Surrogate-model predictions

1. α-quartz GeO2 (P3121), Ba on Ge's site next to Nb on Ge's site: ML-estimated hybrid DFT (HSE06) (remark: shallow levels aren't counted) transition level above valence band (0/-1) 2.31 eV
2. 4H-carborundum, Sb_Si-Ni_i complex: estimated hybrid DFT (HSE06) binding energy (positive if they attract) (Fermi level at the valence band's top) -0.68 eV
3. hafnon (hafnium orthosilicate), Cl_O-Ni_i complex: ML-estimated hybrid DFT (HSE06) (remark: shallow levels aren't counted) transition level above valence band (+3/+2) 2.1 eV
4. rutile SnO2 (P42/mnm), Be on Sn's site next to Ge on Sn's site: surrogate hybrid DFT (HSE06) binding energy (positive if they attract) (between neutral defects) 0.37 eV
5. monoclinic ZrO2 (P21/c), Fe on Zr's site next to Ga on Zr's site: surrogate hybrid DFT (HSE06) binding energy (positive if they attract) (Fe_Zr(0) + Ga_Zr(-1) → Fe_Zr–Ga_Zr(-1)) 0.26 eV
6. CaF2 (Fm-3m), Ta migration by the vacancy mechanism, fluorite-type, on Ca's site, paired with a vacancy of Ca, charge +1: ML-predicted hybrid DFT (HSE06) migration barrier 3.03 eV
7. beta-Ga2O3 (C2/m), C on O's site next to Fe on Ga's site: surrogate hybrid DFT (HSE06) binding energy (positive if they attract) (C_O(+3) + Fe_Ga(0) → C_O–Fe_Ga(+3)) 0.77 eV
8. m-hafnium dioxide, As_O-Li_i complex: surrogate hybrid DFT (HSE06) (remark: shallow levels aren't counted) transition level above valence band (+8/+6) 0.77 eV
9. cubic indium sesquioxide, Sc_In-Zr_In complex: surrogate hybrid DFT (HSE06) (remark: shallow levels aren't counted) transition level above valence band (+2/+1) 0.1 eV
10. hcp cobalt metal, diffusion of the Hf_Co-V_Co complex: ML-DFT (r2SCAN) migration barrier 1.04 eV
11. sapphire (aluminium oxide), As_Al-Na_Al complex: estimated hybrid DFT (HSE06) (remark: shallow levels aren't counted) transition level below conduction band (+3/+2) 8.1 eV
12. A-type lanthanum(III) oxide, Ga_O-Y_La complex: ML-predicted hybrid DFT (HSE06) (remark: shallow levels aren't counted) transition level above valence band (+1/0) 3.05 eV
13. rock-salt magnesia, C_Mg-La_Mg complex: estimated hybrid DFT (HSE06) (remark: shallow levels aren't counted) transition level above valence band (+1/0) 5.03 eV
14. beta-Si3N4 (P63/m), Zr on Si's site next to interstitial Cr: ML-hybrid DFT (HSE06) binding energy (positive if they attract) (Zr_Si(0) + Cr_i(+2) → Zr_Si–Cr_i(+2)) 0.55 eV
15. HfZrO4 (Pc), Ga on Hf's site next to Mn on Zr's site, an ordered alloy: estimated hybrid DFT (HSE06) binding energy (positive if they attract) (Ga_Hf(-1) + Mn_Zr(-1) → Ga_Hf–Mn_Zr(-2)) 0.05 eV
16. molybdenite (molybdenum(IV) sulfide) (P6_3/mmc, #194), Si_S-Na_i complex: estimated hybrid DFT (HSE06) binding energy (positive if they attract) (Si_S(0) + Na_i(+1) → Si_S–Na_i(+1)) 0.22 eV
17. CuAu-I ordered InGaAs2 (P-4m2, #115), Ta_Ga-K_i complex, chemically ordered alloy: surrogate hybrid DFT (HSE06) (remark: shallow levels aren't counted) transition level above valence band (+2/+1) 0.27 eV
18. diamond-cubic elemental silicon, migration of the zirconium interstitial, net charge 0: ML-estimated hybrid DFT (HSE06) migration barrier 2.24 eV
19. wurtzite aluminium nitride, tellurium incorporated on the nitrogen sublattice adjacent to vanadium at an interstitial site: estimated hybrid DFT (HSE06) binding energy (positive if they attract) (Fermi level at mid-gap) 0 eV
20. α-quartz silicon dioxide (P3_221, #154), Sn_Si-K_i complex: ML-estimated hybrid DFT (HSE06) binding energy (positive if they attract) (between neutral defects) 2.67 eV
21. fcc nickel, diffusion of the Ca_Ni-V_Ni complex: surrogate DFT (r2SCAN) migration barrier 1.56 eV
22. InGaZnO4 (indium gallium zinc oxide) (P2/m, #10), Hf_In-Li_Ga complex, chemically ordered alloy: estimated hybrid DFT (HSE06) (remark: shallow levels aren't counted) transition level above valence band (0/-1) 0.82 eV
23. zinc-blende indium(III) phosphide, B_In-Mg_In complex: ML-predicted hybrid DFT (HSE06) binding energy (positive if they attract) (between neutral defects) 0.02 eV
24. zinc-blende gallium(III) arsenide, diffusion of the Li_Ga-V_Ga complex, net charge -5: surrogate DFT (r2SCAN) migration barrier 1.79 eV